Output of a DFT surrogate for real and hypothetical materials (not first-principles results)

Within ML-HSE06, Ge5H13ClN2O in P2_1 is found to have an estimated electronic band gap of 4.37 eV. amorphous Cu61Zr33Si6 oxide was studied in ML-r2SCAN+rVV10 (remark: a learned potential made the glass), where its per-atom formation energy equals -2.37 eV per atom.